Rough figures, taken from calculations and perturbed at random

With approximate HSE06, we obtain for a defect pair of tantalum replacing hafnium and aluminum replacing hafnium in ferroelectric orthorhombic HfO2 a binding energy of the complex (positive means attraction) for neutral defects of 4.42 eV.